Estimates, from a fitted model

Columns: ML-estimated electron affinity χ [electronvolts]; ML-estimated static dielectric constant ε_s
K₂O₃ 2.3, 6.5
CH₆OBiI₃ 3.8, 7.6
SiH₆CI₃N 3.0, 4.94
SnH6C2Se (P41212) 2.7, 5.9
GeH6CNO3 (Pm-3m) 2.1, 5.2
Ga₀.₃₃₅Ir₀.₃₃₅Se₂ 4.8, 13.1
BaBe₂As₂ 2.5, 18.4
Tl₀.₁Si₀.₉ 3.9, 15.2
Zn₄Cd₉Te₁₃ 4.1, 10.1
H₂ZnNaC₅S₅N₅ 2.9, 5.3
SnS0.95Se0.05 3.9, 31.5
LaLu₃Cl₁₂ 2.6, 7.5
Si₀.₉₅Ge₀.₀₅O₂ 3.0, 4.63
Rb₁.₇₄TeH₀.₄₈N₀.₂₆Cl₆ (Fm3̄m, #225) 3.4, 8.6
Li₀.₅Zn₀.₃₇Ge₁.₅Ga₀.₆₃N₃ (Cmc2₁, #36) 3.5, 9.8
BaPd₂.₃Mn₀.₇O₄ 3.0, 15.0
Hf₀.₆₄₄P₀.₂₇₆Se 4.6, 21.8
Be3BP3 3.8, 11.2
Rb₁.₉₆Cs₀.₀₄Se 1.1, 5.7
BaHg(OCN)₄ (I4̄, #82) 2.5, 7.3
K2SiHgO4 (I-42m) 2.7, 8.8
BaGe₂Se₃ 3.1, 17.3
Cd₃N₂ (cadmium nitride) 4.2, 18.9
Ba3.51Nd0.49Sb3 2.2, 21.2